Estimated by a model fitted to DFT

Within surrogate r²SCAN+rVV10, the niobium(110)/diniobium carbide (0001) interface (remark: this method has passed no lab check, and failed one on pairs that react) is found to have a work of separation of 5.1 J/m². Within surrogate r²SCAN+rVV10, magnesium(10-10)/HfMo2(111) is found to have a work of separation of 3.4 J/m². CuAu(001)/hafnium nitride (100) was studied in surrogate r²SCAN+rVV10, where its work of separation equals 2.5 J/m². Within surrogate r²SCAN+rVV10, cuprous oxide (110)/potassium zinc fluoride (100) is found to have a work of separation of 1.1 J/m². Within surrogate r²SCAN+rVV10, Fm-3m LaMg3(100) on P4/mmm NbRu(110) is found to have a work of separation of 2.6 J/m². P63/mmc NiAs(10-10) on I-42d CuInTe2(110) was studied in surrogate r²SCAN+rVV10 (remark: this method failed a lab check: work of separation), where its work of separation equals 0.6 J/m². LiRhO2(0001)/copper selenophosphate (110) was studied in surrogate r²SCAN+rVV10, where its work of separation equals 0.5 J/m². P6/mmm NbB2(10-11) on P63/mmc WB2(0001) was studied in surrogate r²SCAN+rVV10, where its work of separation equals 4.7 J/m². Within surrogate r²SCAN+rVV10, magnesium selenide (100)/platinum tetrafluoride (010) is found to have a work of separation of 1.4 J/m². SrMg(110)/Zr5Al3C(10-10) was studied in surrogate r²SCAN+rVV10, where its work of separation equals 1.9 J/m². Within surrogate r²SCAN+rVV10, Ca3PN(110)/barium calcium tungstate (112) is found to have a work of separation of 0.8 J/m². Within surrogate r²SCAN+rVV10, lanthanum monotelluride (100)/yttrium oxyfluoride (01-12) (remark: this method failed a lab check: work of separation) is found to have a work of separation of 0.8 J/m². Within surrogate r²SCAN+rVV10, LuPd(110)/Cu3Au(110) is found to have a work of separation of 3 J/m². ZrRu(100)/ScNi2(100) was studied in surrogate r²SCAN+rVV10, where its work of separation equals 4 J/m². Within surrogate r²SCAN+rVV10, HoRh(100)/Pd3S(111) is found to have a work of separation of 3.5 J/m². hafnium triselenide (001)/SmSF(001) was studied in surrogate r²SCAN+rVV10, where its work of separation equals 0.3 J/m². Within surrogate r²SCAN+rVV10, I41/amd YSi2(103) on Cmcm TlI(001) (remark: this method failed a lab check: work of separation) is found to have a work of separation of 0.4 J/m². Within surrogate r²SCAN+rVV10, the cobalt aluminide (110)/dimolybdenum carbide (101) interface (remark: this method has passed no lab check, and failed one on pairs that react) is found to have a work of separation of 3.7 J/m². SrSn2As2(0001)/tungsten ditelluride (001) was studied in surrogate r²SCAN+rVV10, where its work of separation equals 0.3 J/m². Pmc21 ScAlN2(100) [wurtzite (11-20)] on Cmc21 Si2N2O(010) was studied in surrogate r²SCAN+rVV10, where its work of separation equals 1.9 J/m². P-421c Pd4Se(100) on Imma MgB7(001) was studied in surrogate r²SCAN+rVV10 (remark: this method failed a lab check: work of separation), where its work of separation equals 3.9 J/m². Within surrogate r²SCAN+rVV10, the lithium(110)/TaN-terminated ditantalum nitride (10−11) interface (remark: this method has passed no lab check, and failed one on pairs that react) is found to have a work of separation of 2.1 J/m². Within surrogate r²SCAN+rVV10, Cd(0001) on WSi-ended W5Si3(110) (W5Si3 structure) (remark: this method has passed no lab check, and failed one on pairs that react) is found to have a work of separation of 2.3 J/m². the potassium(110)/cobalt monosilicide (001) interface was studied in surrogate r²SCAN+rVV10 (remark: this method has passed no lab check, and failed one on pairs that react), where its work of separation equals 1.3 J/m².